Machine-learning estimates, not calculations

At the estimated r²SCAN+rVV10 level, P-43m Cu3NbSe4(100) on Fd-3m La2Sn2O7(100) shows a work of separation per unit area of 1.18 J/m².

At the estimated r²SCAN+rVV10 level, the Mo2B(101) (CuAl2 structure)/Sr(001) interface (remark: this method has passed no lab check, and failed one on pairs that react) shows an interface separation energy of 2.05 J/m².